Estimated by a model fitted to DFT

According to ML-predicted r²SCAN+rVV10, Pm-3m TmAu(110) on P-3m1 SrMg2Bi2(10-11) (remark: this method failed a lab check: work of separation) has an ideal work of separation (W_sep) of 1.2 J/m².

At the ML-predicted r²SCAN+rVV10 level, P63/mmc SrCuAs(10-10) on I-42d MgGeAs2(001) shows an ideal work of separation (W_sep) of 1.3 J/m².

According to ML-predicted r²SCAN+rVV10, body-centered cubic Na(110) deposited on cubic YB12(100) has an ideal work of separation (W_sep) of 1.4 J/m².

At the ML-predicted r²SCAN+rVV10 level, tetragonal Ba2Nb5O9(001) deposited on face-centered cubic Ag(100) shows an ideal work of separation (W_sep) of 1.2 J/m².

At the ML-predicted r²SCAN+rVV10 level, α-Ta(111) deposited on orthorhombic BaAg2(011) shows an ideal work of separation (W_sep) of 1.9 J/m².

At the ML-predicted r²SCAN+rVV10 level, hexagonal close-packed Lu(10-11) deposited on stannite-type Cu2CdGeTe4(001) (remark: this method failed a lab check: work of separation) shows an ideal work of separation (W_sep) of 2.5 J/m².

At the ML-predicted r²SCAN+rVV10 level, Pnma LaCrO3(001) on F-43m SiC(110) shows an ideal work of separation (W_sep) of 3.8 J/m².

At the ML-predicted r²SCAN+rVV10 level, tetragonal NbTe4(110) deposited on A15 Cr3Si(100) shows an ideal work of separation (W_sep) of 2.2 J/m².

At the ML-predicted r²SCAN+rVV10 level, monoclinic Ni5Ge3(100) deposited on cubic InSb(100) (remark: this method failed a lab check: work of separation) shows an ideal work of separation (W_sep) of 2.2 J/m².

According to ML-predicted r²SCAN+rVV10, the Zr(0001)/MgO(110) interface (remark: this method failed a lab check: a work of adhesion's change between two substrates) has a separation work of 2.5 J/m².

According to ML-predicted r²SCAN+rVV10, orthorhombic InS(100) deposited on tetragonal MgSiAs2(101) has an ideal work of separation (W_sep) of 0.8 J/m².

According to ML-predicted r²SCAN+rVV10, P4132 Ta3Al2C(110) on Cmc21 Sr2Nb2O7(010) (remark: this method failed a lab check: work of separation) has an ideal work of separation (W_sep) of 1.9 J/m².